Machine-learning estimates, not calculations

| formula | space group | case | theory | result |
|---|---|---|---|---|
| wurtzite AlN | - | complex of Fe substituting for Al and the N monovacancy at nearest-neighbour separation | ML-predicted HSE06 | binding energy (Fermi level at mid-gap) 1.17 eV |
| 4H-SiC | P63mc | C_i interstitial paired with a Ni_i interstitial | ML-predicted HSE06 | binding energy with the Fermi level at the conduction band's bottom 1.5 eV |
| polar orthorhombic HfO2 | - | complex of a N_O substitution and substitutional nitrogen on the oxygen sublattice | estimated HSE06 | stabilization energy of the pair in N_O(+2) + N_O(+2) → N_O–N_O(+4) 2.84 eV |
| Si-I | - | Pd on the Si site beside substitutional Al on the Si sublattice | ML-estimated HSE06 | complex binding energy, Al_Si(-1) + Pd_Si(0) → Al_Si–Pd_Si(-1) 0.58 eV |
| baddeleyite (ZrO2) | - | K atom occupying a Zr site next to Sc in place of one Zr atom | estimated HSE06 | binding energy (Fermi level at the host's own trapped hole's level) 0.26 eV |
| wurtzite GaN | P63mc | Cl at a N site paired with a Sn_Ga substitution | ML-predicted HSE06 | binding energy with the Fermi level at mid-gap -1.42 eV |
| α-Al2O3 | - | Hf on Al's site next to Li on Al's site | ML-estimated HSE06 | equilibrium binding energy at the valence band's top -0.17 eV |
| β-Ga2O3 | - | first-neighbour pair formed by substitutional Mo on the Ga site and N substituting for O | estimated HSE06 | binding energy of the +2 complex 1.14 eV |